## Ba2CaMn3S3O5 (space group P1)
ML-r2SCAN+U results
hole mass (along c): 4.0 m_e

## tetragonal Na2RaS4Sn (space group I-42m)
ML-r2SCAN+rVV10 results
hole mass (along c): 1.54 m_e

## CaSiSeO6 (space group P-31c)
ML-r2SCAN meta-GGA results
hole mass (along c): 7.4 m_e

## triclinic Al2CaCdFrGdS7 (space group P-1)
ML-r2SCAN+rVV10 results
hole mass (along c): 4.4 m_e

## MgTi2O5 (space group Cmcm)
ML-r2SCAN meta-GGA results
hole mass (along c): 1.34 m_e

## monoclinic MnSc2Se4 (space group C2/m)
ML-r2SCAN meta-GGA results
hole mass (along c): 0.92 m_e

## monoclinic CuF11Sn3Zn (space group C2/c)
ML-r2SCAN meta-GGA results
hole mass (along c): 10.2 m_e

## orthorhombic Cs9Lu2N6Sc (space group Ibam)
ML-r2SCAN+rVV10 results
hole mass (along c): 1.99 m_e